At the ML-r²SCAN, without spin-orbit coupling, over all directions level, BeHgO₂ in R-3m shows an electron effective mass of 0.50 electron masses.